Estimates, from a fitted model

# ML-estimated Young's modulus E [GPa]; ML-estimated thermal conductivity κ [W/(cm K)]; ML-estimated bulk modulus [GPa]; ML-estimated energy of formation [eV/atom]
TaCoP | 322, 0.091, 233, -0.8
Ti0.285Zr0.095Ta0.53V0.09C | 493, 0.163, 283, -0.8
Pt0.23Ge0.77 | 122, 0.117, 123, -0.25
W0.92Co0.08C | 550, 0.335, 390, -0.16
AgYO2 | 92, 0.067, 116, -2.5
Ba14Zn4Cu2P7 | 42.3, 0.0069, 30.2, -0.8
Rb2TeS3 | 19.9, 0.0070, 14.4, -0.8
EuMgGe | 81, 0.0245, 45.6, -0.70